# Predictions of a model fitted to DFT (not calculations)

With ML-r2SCAN+rVV10, we obtain for Sr4As2O (I4mm) (remark: without LO-TO splitting) a top optical phonon of 355 cm-1.